## Rh2GaNbYb in Fm-3m, no. 225
ML-DFT (r2SCAN) results
ε_2^inter(0.5 eV): 64

## Ga2La4SeS in Imma, no. 74
ML-r2SCAN+rVV10 results
ε_2^inter(0.5 eV): 37.8

## Sn2SbTe in P4/mmm, no. 123
ML-DFT (r2SCAN) results
ε_2^inter(0.5 eV): 39.2

## Ir2GeSi in Pmn2_1, no. 31
ML-DFT (r2SCAN) results
ε_2^inter(0.5 eV): 17.3

## PtSmGe in P6_3mc, no. 186
ML-DFT (r2SCAN) results
ε_2^inter(0.5 eV): 33.4

## BaSb2N in C2/m, no. 12
ML-r2SCAN+rVV10 results
ε_2^inter(0.5 eV): 6.3

## V2Bi5Pt5 in C2/m
ML-DFT (r2SCAN) results
ε_2^inter(0.5 eV): 72

## AgInZn4Sc5Y5 in I4/mcm, no. 140
ML-DFT (r2SCAN) results
ε_2^inter(0.5 eV): 58

## Ga3RhMn3Ge2 in P-62m, no. 189
ML-DFT (r2SCAN) results
ε_2^inter(0.5 eV): 49

## In3Nb2NiMg3 in P-62m, no. 189
ML-DFT (r2SCAN) results
ε_2^inter(0.5 eV): 52

## Sr2Cu4Sb3Si in P-4m2
ML-DFT (r2SCAN) results
ε_2^inter(0.5 eV): 60

## SnSrGe in P6_3/mmc, no. 194
ML-DFT (r2SCAN) results
ε_2^inter(0.5 eV): 5.8

## RhIrZn4 in P21/c
ML-DFT (r2SCAN) results
ε_2^inter(0.5 eV): 48

## VTaSi in P4/nmm, no. 129
ML-DFT (r2SCAN) results
ε_2^inter(0.5 eV): 56

## Pd5Rh3 in P4/mmm, no. 123
ML-DFT (r2SCAN) results
ε_2^inter(0.5 eV): 160

## Zr6SiRh in Fdd2, no. 43
ML-DFT (r2SCAN) results
ε_2^inter(0.5 eV): 104

## Pt6Ru6InO16 in Fm-3m, no. 225
ML-DFT (r2SCAN) results
ε_2^inter(0.5 eV): 25.9

## Ru15In5Cr4Hf18Y in Immm, no. 71
ML-DFT (r2SCAN) results
ε_2^inter(0.5 eV): 36.3

## Zr3Mn2In in P4/mmm
ML-DFT (r2SCAN) results
ε_2^inter(0.5 eV): 50

## WTaGe in P-62m, no. 189
ML-DFT (r2SCAN) results
ε_2^inter(0.5 eV): 35.1

## Bi3Au4La2Ca in P-4m2, no. 115
ML-DFT (r2SCAN) results
ε_2^inter(0.5 eV): 34.6

## Rh4NiIn2Cd3Zn4Y3 in P-62m, no. 189
ML-DFT (r2SCAN) results
ε_2^inter(0.5 eV): 107

## Tl3Ca5 in I4/mcm, no. 140
ML-DFT (r2SCAN) results
ε_2^inter(0.5 eV): 48

## Zn4Mn3 in I4/mmm, no. 139
ML-DFT (r2SCAN) results
ε_2^inter(0.5 eV): 59